Source of all values: a machine-learned model estimating the named method's output, not calculations or measurements. Some random noise has been added.

In surrogate DFT-HSE06, the Eb for neutral pair from neutral constituents (> 0 is attractive) associated with Li on Si's site next to vanadium on Ge's site in zinc-blende SiGe (F-43m, an ordered alloy) is 2.5 eV.
Within the surrogate DFT-r2SCAN approximation, the best-site segregation energy (interface minus semiconductor interior) for the Nb_i defect placed at the Ca5Ge3-on-silicon(110) interface (remark: an idealized interface) takes the value about -1.32 eV.
For the neutral complex binding energy for the nearest-neighbour pair of an extra carbon atom on the monolayer and chlorine at a site normally held by Se in single-layer molybdenum diselenide, the surrogate DFT-HSE06 value is about -0.3 eV.
For amorphous Hf0.7Ga0.3O1.85 on SiGe3(001) with the antimony-on-Si substitution at the interface (remark: an idealized interface; a learned potential made the glass), surrogate DFT-r2SCAN gives the segregation energy (negative when the best interface site is more stable than a site inside the semiconductor) as about -0.47 eV.
Within the surrogate DFT-r2SCAN approximation, the solute segregation energy (energy with the dopant at its preferred interface site less that with it in the semiconductor) for ruthenium at an interstitial site where gold meets SiGe(110) (remark: an idealized interface) takes the value about -1.3 eV.
Question: For substitutional beryllium neighboring substitutional copper (Be_Ge–Cu_Ge) in α-Ge, what is the binding energy (positive if they attract) (between neutral defects) in surrogate DFT-HSE06? Answer: about -0.1 eV.
Surrogate DFT-HSE06 puts the association energy (> 0 is attractive) for neutral defects for a pair made of Ga incorporated on the Si sublattice and a Pt interstitial (Ga_{Si}–Pt_{i}) in zinc-blende Si0.5Ge0.5 (ordered alloy phase) at 1.31 eV.
Within the surrogate DFT-HSE06 approximation, the association energy (neutral defects, isolated defects minus complex) for the gallium-sulfur pair (GaSi–SGe) in zinc-blende Si0.5Ge0.5 (ordered alloy) takes the value 1.54 eV.
The binding energy of the added interstitial for the Ti_i defect added to a vacancy decorated with one B on adjacent substitutional sites in α-germanium (remark: all defects neutral), according to surrogate DFT-HSE06, is about 4.32 eV.
Here the relaxed film-substrate work of separation for nickel monoaluminide (110)/vanadium carbide (001) (rock salt type) with fluorine at a dose of 7.8e14 cm^-2 between film and substrate (remark: not checked against measurements) is given by surrogate DFT-r2SCAN as 0.5 J/m^2.
